amorphous Nb60Ti22Ta18 oxide
functional: ML-r²SCAN
remark: a learned potential made the glass
static dielectric constant: 24.4

KBiMo₂O₈(100) slab [I4̄, #82]
functional: ML-r²SCAN
surface energy: 0.42 J/m2

ZnS0.875Te0.125/Zn0.5625Mg0.4375S on GaAs(001)
functional: ML-HSE06 + SOC
remark: this method failed a lab check
hole barrier from the first layer into the second: 0.96 eV

Sc₂Ce₃N₆ [C2/m, #12]
functional: ML-r²SCAN
formation energy: -1.67 eV/atom

a-Sc–Y–Li–O (19 at.% Sc, 16 at.% Y, 8.2 at.% Li and 56.7 at.% O)
functional: ML-r2SCAN+rVV10
remark: a learned potential made the glass
Young's modulus: 115 GPa

RbTl₂U₃S₈(112̄0) slab [R3m, #160]
functional: ML-r2SCAN+rVV10
surface energy: 0.50 J/m2

Bi₂As₄O₉ [P1̄, #2]
functional: ML-r²SCAN
electron effective mass: 1.29 m_e

SbSiTe3 [R-3]
functional: ML-r2SCAN and r2SCAN+rVV10
static dielectric constant: 34.3

a-Hf–La–Nb–O (19.8 at.% Hf, 11.4 at.% La, 3.5 at.% Nb and 65.3 at.% O)
functional: ML-r²SCAN
remark: a learned potential made the glass
static dielectric constant: 21.6

Sc2Pd2BiSb [Pm], Sb and Pd on each other's sites, charge: 0
functional: ML-r²SCAN
energy to exchange two nearby atoms: 3.36 eV

Pd₃P₂S₈(0001) (P3̄m1) grown on BaO(100) (Fm3̄m)
functional: ML-r2SCAN+rVV10 with HSE06 band edges
valence offset (film less substrate): -1.49 eV

ZrNbTa metallic glass (atomic ratio Zr:Nb:Ta = 57:29:14)
functional: ML-r²SCAN
remark: a learned potential made the glass
density: 8.17 g/cm³